Estimates, from a fitted model

Columns: ML-estimated mean atomic volume [Å³/atom]; ML-estimated shear modulus [GPa]; ML-estimated modulus of elasticity [GPa]; ML-estimated ΔH_f [eV/atom]
Tm3Ge4Au4 is 19.30 40 110 -0.67
KSeSnO4F is 16.06 21 52 -1.80
IrScEuO₅ is 12.32 65 170 -2.67
Ge₂H₆O is 12.83 6.8 17 -0.22
BiIr2CO2 is 14.52 62 160 -0.60
Mo₆MgS₈ is 18.00 35 90 -0.84
Zn2Si3O8 is 9.83 73 190 -2.74
VCoC2O3F5 is 13.27 20 51 -2.01
Co₃Ga₁₀La₂ is 17.23 54 140 -0.46
MnZr0.05B0.95 is 8.95 160 370 -0.44
NiMgSb (No. 216) is 18.45 44 120 -0.40
ZrTe₂WO₉ is 14.39 36 80 -2.05
Ag4Br12K2Ni3O24 (P21/c) is 16.37 15 39 -0.38
Co₆LiGe₄ is 12.71 72 190 -0.24
AuNi₂Ga₉ is 16.28 39 110 -0.26
LuY₃B is 26.1 31 78 -0.25